Q: What does ML-r²SCAN give for Ag1 Al2 Li1 S4 (P-4m2) (temp. 300 K)?
A: The thermal-conductivity-weighted median phonon group velocity is 2.57 km/s.

Task: estimate the ML-r²SCAN result for Au1 Ni8 P3 Tb1 (Amm2).
Answer: reflectance at a wavelength of 550 nm 52.7 %